# Surrogate-model predictions (not simulated directly)

Calculations on the anti-Ruddlesden-Popper Ca$_4$P$_2$O (001)/rhombohedral InSe (0001) heterojunction with ML-r²SCAN+rVV10 with HSE06 band edges yield a valence-band offset (Ca$_4$P$_2$O minus InSe) of 1.0 eV.

With ML-r²SCAN+rVV10 with HSE06 band edges, we obtain for the rhombohedral MgB$_9$N (0001)/monoclinic Nb$_2$O$_5$ (100) heterojunction a valence-band offset (MgB$_9$N minus Nb$_2$O$_5$) of 2.7 eV.

With ML-r²SCAN+rVV10 with HSE06 band edges, we obtain for the cubic SrZrO$_3$ (100)/cubic CdTe (110) heterojunction a valence-band offset (SrZrO$_3$ minus CdTe) of -1.9 eV.

Calculations on Fm-3m GeTe(110) on Fd-3m ZnGa2O4(100) with ML-r²SCAN+rVV10 with HSE06 band edges yield a valence-band offset (GeTe minus ZnGa$_2$O$_4$) of 4.1 eV.

With ML-r²SCAN+rVV10 with HSE06 band edges, we obtain for the orthorhombic SrCO$_3$ (100)/cubic SrO (100) heterojunction a valence-band offset (SrCO$_3$ minus SrO) of -1.8 eV.

Calculations on the trigonal Rb$_2$PtC$_2$ (11$\bar{2}$0)/tetragonal BaAl$_2$Te$_4$ (100) heterojunction with ML-r²SCAN+rVV10 with HSE06 band edges yield a valence-band offset (Rb$_2$PtC$_2$ minus BaAl$_2$Te$_4$) of 1.7 eV.

Calculations on the tetragonal CdZnTe$_2$ (112) [zincblende (110)]/monoclinic MgV$_2$O$_6$ (001) heterojunction, lattice match 2 with ML-r²SCAN+rVV10 with HSE06 band edges yield a valence-band offset (CdZnTe$_2$ minus MgV$_2$O$_6$) of 2.7 eV.

With ML-r²SCAN+rVV10 with HSE06 band edges, we obtain for the L-Mg$_2$NF (001)/TiO$_2$ (101) [I4$_1$/amd] heterojunction a valence-band offset (Mg$_2$NF minus TiO$_2$) of 2.2 eV.

Calculations on P-4m2 Si3Ge(112) [diamond structure (110)] on P-3m1 SrMg2As2(10-11) with ML-r²SCAN+rVV10 with HSE06 band edges yield a valence-band offset (Si$_3$Ge minus SrMg$_2$As$_2$) of 0.4 eV.

With ML-r²SCAN+rVV10 with HSE06 band edges, we obtain for the cubic SrZrO$_3$ (100)/tetragonal Zr$_3$GeO$_8$ (001) heterojunction a valence-band offset (SrZrO$_3$ minus Zr$_3$GeO$_8$) of 1.0 eV.

Calculations on the cubic TiCoSb (100)/monoclinic ZnV$_2$O$_6$ (10$\bar{1}$) heterojunction with ML-r²SCAN+rVV10 with HSE06 band edges yield a valence-band offset (TiCoSb minus ZnV$_2$O$_6$) of 2.4 eV.

Calculations on the orthorhombic Tl$_2$BeF$_4$ (001)/orthorhombic BaSiN$_2$ (010) heterojunction with ML-r²SCAN+rVV10 with HSE06 band edges yield a valence-band offset (Tl$_2$BeF$_4$ minus BaSiN$_2$) of -3.2 eV.

With ML-r²SCAN+rVV10 with HSE06 band edges, we obtain for the tetragonal SrO$_2$ (001)/perovskite YScO$_3$ (100) heterojunction a valence-band offset (SrO$_2$ minus YScO$_3$) of 0.3 eV.

Calculations on Fm-3m LiI(111) on P-3m1 SrMg2Sb2(10-11), fit 2 with ML-r²SCAN+rVV10 with HSE06 band edges yield a valence-band offset (LiI minus SrMg$_2$Sb$_2$) of -2.4 eV.

Calculations on the orthorhombic PbZrO$_3$ (001)/orthorhombic BaZnOS (110) heterojunction with ML-r²SCAN+rVV10 with HSE06 band edges yield a valence-band offset (PbZrO$_3$ minus BaZnOS) of -0.9 eV.

Calculations on the rhombohedral Cs$_2$O (10$\bar{1}$4)/tetragonal CuGaSe$_2$ (101) heterojunction, lattice match 2 with ML-r²SCAN+rVV10 with HSE06 band edges yield a valence-band offset (Cs$_2$O minus CuGaSe$_2$) of 0.6 eV.

With ML-r²SCAN+rVV10 with HSE06 band edges, we obtain for the trigonal CaMg$_2$Sb$_2$ (0001)/cubic GaAs (110) heterojunction, lattice match 3 a valence-band offset (CaMg$_2$Sb$_2$ minus GaAs) of 0.3 eV.

Calculations on I-4 Cu2ZnSnSe4(100) on P63/mmc WSe2(0001) with ML-r²SCAN+rVV10 with HSE06 band edges yield a valence-band offset (Cu$_2$ZnSnSe$_4$ minus WSe$_2$) of -0.6 eV.

Calculations on the orthorhombic Ca$_2$SiO$_4$ (100)/cubic C (100) heterojunction with ML-r²SCAN+rVV10 with HSE06 band edges yield a valence-band offset (Ca$_2$SiO$_4$ minus C) of -1.1 eV.

Calculations on the tetragonal Ba$_2$ZrO$_4$ (110)/fluorite-type HgF$_2$ (111) heterojunction with ML-r²SCAN+rVV10 with HSE06 band edges yield a valence-band offset (Ba$_2$ZrO$_4$ minus HgF$_2$) of 1.5 eV.

With ML-r²SCAN+rVV10 with HSE06 band edges, we obtain for the scheelite-type ZrGeO$_4$ (001)/monoclinic YNbO$_4$ (22$\bar{1}$) heterojunction, lattice match 2 a valence-band offset (ZrGeO$_4$ minus YNbO$_4$) of -0.5 eV.

With ML-r²SCAN+rVV10 with HSE06 band edges, we obtain for the hexagonal CuAlO$_2$ (10$\bar{1}$0)/tetragonal CuGaS$_2$ (101) heterojunction a valence-band offset (CuAlO$_2$ minus CuGaS$_2$) of -0.9 eV.

Calculations on the trigonal Er$_2$O$_2$Se (0001)/cubic CdS (110) heterojunction with ML-r²SCAN+rVV10 with HSE06 band edges (remark: 4f levels left out) yield a valence-band offset (Er$_2$O$_2$Se minus CdS) of 1.0 eV.

Calculations on the tetragonal Cu$_2$CdGeSe$_4$ (001)/monoclinic Ga$_2$O$_3$ (100) heterojunction with ML-r²SCAN+rVV10 with HSE06 band edges yield a valence-band offset (Cu$_2$CdGeSe$_4$ minus Ga$_2$O$_3$) of 3.1 eV.

With ML-r²SCAN+rVV10 with HSE06 band edges, we obtain for the rhombohedral KPrTe$_2$ (10$\bar{1}$4)/monoclinic HfS$_3$ (001) heterojunction (remark: 4f levels left out) a valence-band offset (KPrTe$_2$ minus HfS$_3$) of 1.8 eV.

Calculations on the cubic CdS (100)/cubic KZnF$_3$ (100) heterojunction with ML-r²SCAN+rVV10 with HSE06 band edges yield a valence-band offset (CdS minus KZnF$_3$) of 1.9 eV.

Calculations on the orthorhombic GeSe (100)/hexagonal Na$_3$Sb (0001) heterojunction with ML-r²SCAN+rVV10 with HSE06 band edges yield a valence-band offset (GeSe minus Na$_3$Sb) of -0.6 eV.

With ML-r²SCAN+rVV10 with HSE06 band edges, we obtain for the C-type Pr$_2$O$_3$ (110)/cubic CsPbCl$_3$ (110) heterojunction (remark: 4f levels left out) a valence-band offset (Pr$_2$O$_3$ minus CsPbCl$_3$) of -1.9 eV.

With ML-r²SCAN+rVV10 with HSE06 band edges, we obtain for the brownmillerite-type Ca$_2$Al$_2$O$_5$ (010)/monoclinic AlNbO$_4$ (110) heterojunction a valence-band offset (Ca$_2$Al$_2$O$_5$ minus AlNbO$_4$) of 0.9 eV.

Calculations on I4/m Ba2CaWO6(101) on P63/mmc LiNbO2(0001) with ML-r²SCAN+rVV10 with HSE06 band edges yield a valence-band offset (Ba$_2$CaWO$_6$ minus LiNbO$_2$) of -2.9 eV.

With ML-r²SCAN+rVV10 with HSE06 band edges, we obtain for P-3m1 Pr2O2Se(01-11) on Pmc21 AlInN2(100) [wurtzite (11-20)] (remark: 4f levels left out) a valence-band offset (Pr$_2$O$_2$Se minus AlInN$_2$) of 0.2 eV.

Calculations on the rhombohedral Bi$_2$GeTe$_4$ (0001)/CsCl-type TlCl (110) heterojunction with ML-r²SCAN+rVV10 with HSE06 band edges yield a valence-band offset (Bi$_2$GeTe$_4$ minus TlCl) of 0.8 eV.